Properties predicted by machine learning for known or invented materials

We ran ML-r2SCAN+rVV10 on the (112) surface of GaErSb₂ (I4̄2d, No. 122) and found that its surface energy is 0.71 J/m².
When the (21̄1̄6) surface of Mg₂YSbO₆ (R3, No. 146) is calculated with ML-r²SCAN, the surface energy is 1.54 J/m².